Ca2Cr4Ge3Sb (P-4m2) / ML-DFT-r2SCAN / volume-normalised absorption cross-section of a small spherical particle in water over 400–700 nm: 13.3 μm²/μm³
CoSbTe2 (R-3m, no. 166) / ML-DFT-r2SCAN / volume-normalised absorption cross-section of a small spherical particle in water over 400–700 nm: 12.0 μm²/μm³
Zr4AuGeC2 (P-6m2) / ML-DFT-r2SCAN / volume-normalised absorption cross-section of a small spherical particle in water over 400–700 nm: 15.3 μm²/μm³
ordered BaMg0.25Zn0.75 (Pmm2, no. 25) / ML-DFT-r2SCAN / volume-normalised absorption cross-section of a small spherical particle in water over 400–700 nm: 36.0 μm²/μm³
intermetallic Sc5NiZn4 (P4/mmm, no. 123) / ML-DFT-r2SCAN / volume-normalised absorption cross-section of a small spherical particle in water over 400–700 nm: 17.9 μm²/μm³
intermetallic Co3In2Bi (Cmcm, no. 63) / ML-DFT-r2SCAN / volume-normalised absorption cross-section of a small spherical particle in water over 400–700 nm: 15.2 μm²/μm³
intermetallic YHfIr (P4/nmm, no. 129) / ML-DFT-r2SCAN / volume-normalised absorption cross-section of a small spherical particle in water over 400–700 nm: 14.4 μm²/μm³
Hf2TaIn (P4/mmm) / ML-DFT-r2SCAN / volume-normalised absorption cross-section of a small spherical particle in water over 400–700 nm: 11.4 μm²/μm³
lanthanum indium silicide (LaInSi4) (F-43m, no. 216) / ML-DFT-r2SCAN / volume-normalised absorption cross-section of a small spherical particle in water over 400–700 nm: 10.5 μm²/μm³
PrAl2Si2 (I4/mmm) / ML-DFT-r2SCAN / volume-normalised absorption cross-section of a small spherical particle in water over 400–700 nm: 11.3 μm²/μm³
Mn2ZnAl3 (P63/mmc) / ML-DFT-r2SCAN / volume-normalised absorption cross-section of a small spherical particle in water over 400–700 nm: 12.8 μm²/μm³
Mn2PtAg2 (C2/m) / ML-DFT-r2SCAN / volume-normalised absorption cross-section of a small spherical particle in water over 400–700 nm: 15.7 μm²/μm³
intermetallic Sc4Rh3Al (P4/mmm, no. 123) / ML-DFT-r2SCAN / volume-normalised absorption cross-section of a small spherical particle in water over 400–700 nm: 19.2 μm²/μm³
Ba3Ti6AlIn8Sn4 (P4/mmm) / ML-DFT-r2SCAN / volume-normalised absorption cross-section of a small spherical particle in water over 400–700 nm: 14.7 μm²/μm³
La2NSbSr (P4/mmm, no. 123) / ML-r²SCAN+rVV10 / volume-normalised absorption cross-section of a small spherical particle in water over 400–700 nm: 14.1 μm²/μm³
intermetallic ScMgNiLi (F-43m, no. 216) / ML-DFT-r2SCAN / volume-normalised absorption cross-section of a small spherical particle in water over 400–700 nm: 22.4 μm²/μm³